Surrogate-model predictions

ML-predicted HSE predicts that As replacing O next to an O-site vacancy in theta-aluminium oxide (remark: shallow levels aren't counted) has a trap level Et − Ev (3+/2+) of 1.24 eV.

surrogate HSE predicts that N replacing O next to a Hf-site vacancy in monoclinic hafnium dioxide (P21/c) (remark: shallow levels aren't counted) has a trap level Et − Ev (+/2-) of 2.68 eV.

ML-predicted HSE gives Cl replacing C next to a Mn interstitial in 4H-silicon carbide (remark: shallow levels aren't counted) a trap level Et − Ev (3+/2+) of 0.84 eV.

estimated HSE gives S replacing O next to a F interstitial in α-quartz silicon dioxide (remark: shallow levels aren't counted) a trap level Et − Ev (2+/+) of 0.43 eV.